crystal	symmetry	system	method	remark	E_vac − E_VBM [eV]
MgCdS2	I-42d	(1 1 0)-oriented surface	ML-r2SCAN meta-GGA	-	6.59
Cd3Zn5I16	P2_1	(0 0 1)-oriented surface	ML-r2SCAN+rVV10	-	6.48
CaBeZn2Te4	I-42m	(102) surface	ML-r2SCAN+rVV10	-	5.41
TbMoO4Br	C2/m	(0 0 1)-oriented surface	ML-r2SCAN meta-GGA	4f levels left out	7.87
CdNiAg2F12	Iba2	(1 1 0)-oriented surface	ML-r2SCAN+U+rVV10	-	9.16
Sc2SnO4	Pnma	(1 0 0)-oriented surface	ML-r2SCAN meta-GGA	-	5.02
Cu2MgSiSe4	Pmn2_1	(0 1 0)-oriented surface	ML-r2SCAN meta-GGA	-	5.13
WMo2Te6	P3m1	(11-20)-oriented surface	ML-r2SCAN+rVV10	-	4.88
CaSc2Te4	P2/m	(0 0 1)-oriented surface	ML-r2SCAN+rVV10	-	3.28
LiGaCl3	Pnma	(103) surface	ML-r2SCAN meta-GGA	-	7.09
Ge(SeO3)2	P4_2/m	(1 0 0)-oriented surface	ML-r2SCAN+rVV10	-	8.19
BeP2O6	I-42d	(1 0 2)-oriented surface	ML-r2SCAN meta-GGA	-	8.63
CaHfSe3	Pnma	(001) surface	ML-r2SCAN meta-GGA	-	5.92
Cu3GaAl2O6	P-3m1	(0001) surface	ML-r2SCAN meta-GGA	-	4.57
CdGa2O4	R-3	(2-1-13)-oriented surface	ML-r2SCAN meta-GGA	-	6.37
RbHfAsSe	P2_1/m	(0 1 0)-oriented surface	ML-r2SCAN+rVV10	-	3.22
Fe2CuO4	P-1	(0 0 1)-oriented surface	ML-r2SCAN+U+rVV10	-	6.21
Ca3Dy2Ti3O12	Ia-3d	(1 1 0)-oriented surface	ML-r2SCAN meta-GGA	4f levels left out	5.50
NaSr2AsO	P63/mmc	(11-28) surface	ML-r2SCAN+rVV10	-	2.40
KGdCuO3	Immm	(001) surface	ML-r2SCAN meta-GGA	-	2.01
Sr2TiTaO6	P-1	(1 1 -1)-oriented surface	ML-r2SCAN+U+rVV10	-	3.09
Nb3MoO6	P21/m	(100) surface	ML-r2SCAN+U	-	4.33
Ba3Ga2O6	P21/c	(001) surface	ML-r2SCAN meta-GGA	-	4.17
BeZn26O27	F-43m	(1 1 0)-oriented surface	ML-r2SCAN meta-GGA	-	6.13
AgScO2	Pca2_1	(1 1 0)-oriented surface	ML-r2SCAN+rVV10	-	5.23
CaTiF6	Fm-3m	(100) surface	ML-r2SCAN meta-GGA	-	9.76
Cs21K3P8O32	Fmm2	(1 1 3)-oriented surface	ML-r2SCAN meta-GGA	-	2.90
Ba2Pa2O7	P2_1	(0 0 1)-oriented surface	ML-r2SCAN meta-GGA	-	4.42
MgBe2H6	P2_1	(1 0 2)-oriented surface	ML-r2SCAN+rVV10	-	7.00
CsIn2AgRh4S10	P2_1	(1 0 1)-oriented surface	ML-r2SCAN meta-GGA	-	4.39
Li3CeBi2	P-3m1	(10-12) surface	ML-r2SCAN+rVV10	-	3.66
Na8Li2Sn10Te6Se9	Cc	(010) surface	ML-r2SCAN meta-GGA	-	4.57